Surrogate-model predictions

crystal, symmetry, case, functional, result
C, Fd-3m, extra Cu atom between lattice sites as a nearest neighbour of the Si_C substitutional defect, ML-predicted HSE06, binding energy associated with Si_C(0) + Cu_i(0) → Si_C–Cu_i(0) 0.18 eV
zincblende GaSb, -, "vanadium diffusing interstitially, neutral charge state", ML-predicted r2SCAN, migration barrier 0.92 eV